Neural-network predictions for materials that may not exist (not simulated directly)

Compound & Symmetry & Method & Remark & Result \\
\hline
interface of Al0.9375Ga0.0625As0.3125Sb0.6875 with Zn0.875Mg0.125S0.3125Te0.6875, coherently strained to (001)-oriented InP & - & ML-HSE06 + SOC & this method failed a lab check & valence band offset of Al0.9375Ga0.0625As0.3125Sb0.6875 with respect to Zn0.875Mg0.125S0.3125Te0.6875 0.6 eV \\
Al2NbO5 & P63/mmc & ML-DFT (r2SCAN) & - & plasma frequency 1.2 eV \\